All values below are estimates from a machine-learned model of what the named method would give, not calculations or measurements. Some random noise has been added.

For an interface holding carbon at 0.17 monolayer coverage between CuPd(110) and VN(001) (remark: this method has passed no lab check, and failed one on pairs that react), ML-predicted r²SCAN+rVV10 gives the work of separation (relaxed separated slabs minus the joined interface, per unit area, with the impurity on its preferred side) as about 2.2 J/m2.
For reference, the ML-predicted r²SCAN+rVV10 film-substrate work of separation (including relaxation, with the impurity remaining on the surface where it is more stable) for the AgMg(110)/ScB2(10-11) interface with 4.8e14 fluorine atoms per square centimetre (remark: this method has passed no lab check, and failed one on pairs that react) is 1.18 J/m2.
We report the ML-predicted r²SCAN+rVV10 film-substrate work of separation (including relaxation, with the impurity remaining on the surface where it is more stable) for the Sn(100)/Al-terminated V2AlC(0001) stack with silicon at an areal density of 2.6 nm^-2 between the layers (remark: this method has passed no lab check, and failed one on pairs that react) as about 1.57 J/m2.
For reference, the ML-predicted r²SCAN+rVV10 interfacial work of separation (both surfaces relaxed, impurity retained by the one that binds it more strongly) for Os(0001) in contact with ZnO(10-10) across an interface containing oxygen at a coverage of 1/4 ML (remark: this method failed a lab check: a work of adhesion's change between two substrates) is 0.85 J/m2.
[ML-predicted r²SCAN] The relaxed separation energy per unit area for an interface holding fluorine at a dose of 1.0e15 cm^-2 between Ta(110) and HfC(001) (remark: not checked against measurements) is about 0.5 J/m2.
Property: relaxed work of separation; system: a layer of Rh(111) on a substrate of VN(001) with fluorine at a coverage of 0.62 ML sandwiched between them (remark: this method has passed no lab check, and failed one on pairs that react); ML-predicted r²SCAN+rVV10 value: 0.9 J/m2.
Next is Au(111) in contact with IrO2(110) across an interface containing 2.5 chlorine atoms per square nanometre (remark: not checked against measurements), where ML-predicted r²SCAN puts the relaxed interfacial work of separation at 0.6 J/m2.
Note on a film of CoAl(110) on WSi-terminated W5Si3(110) with a sheet density of 8.2e14 sulfur atoms per cm² at the interface (remark: this method has passed no lab check, and failed one on pairs that react): work of separation with ML-predicted r²SCAN+rVV10 is 1.25 J/m2.
At the ML-predicted r²SCAN+rVV10 level, the relaxed interfacial work of separation for the CuPd(110)/La2SiO5(-101) boundary decorated with chlorine impurities at 6.9e14 cm⁻² (remark: this method failed a lab check: a work of adhesion's change between two substrates) is about 0.7 J/m2.
Note on an interface holding oxygen at a dose of 3.8e14 cm^-2 between Mo(110) and ε-TaN-type TaN(11-20) (remark: this method has passed no lab check, and failed one on pairs that react): relaxed interfacial work of separation with ML-predicted r²SCAN+rVV10 is 1.84 J/m2.
System: Ba(110) deposited over boron at a dose of 9.5e14 cm^-2 on Sc2O3(110) (remark: this method failed a lab check: a work of adhesion's change between two substrates); functional: ML-predicted r²SCAN+rVV10; work of separation (relaxed separated slabs minus the joined interface, per unit area, with the impurity on its preferred side): about 0.9 J/m2.
For the relaxed work of separation (cost per unit area of detaching the film, with the impurity on the more favourable face) for the Ag(001)-on-MoB2(10-14) interface carrying 1.11 ML of boron (remark: this method has passed no lab check, and failed one on pairs that react), the ML-predicted r²SCAN+rVV10 value is 2.08 J/m2.
The predicted relaxed work of separation for an interface holding 5.7e14 atoms/cm² of oxygen between Pt(111) and SrF2(110) (remark: this method failed a lab check: a work of adhesion's change between two substrates), using ML-predicted r²SCAN+rVV10, is 0.5 J/m2.
For the relaxed adhesion energy (work per area to split the interface, minimized over which surface keeps the impurity) of the interface between Mo(110) and LaAlO3(10-14) containing 1.2e15 atoms/cm² of boron (remark: this method failed a lab check: a work of adhesion's change between two substrates), ML-predicted r²SCAN+rVV10 yields about 1.8 J/m2.
For Cr(110) on Ta2C(01-12) with 13.3 atoms of fluorine per square nanometre where the two meet (remark: not checked against measurements), the impurity-modified work of separation at the ML-predicted r²SCAN level of theory is about 0.94 J/m2.
In this work, the relaxed film-substrate work of separation for Mg-terminated MgB2(0001) covered first with a sheet density of 3.3e14 hydrogen atoms per cm² and then with AgMg(110) (remark: this method has passed no lab check, and failed one on pairs that react) at the ML-predicted r²SCAN+rVV10 level is about 1.6 J/m2.
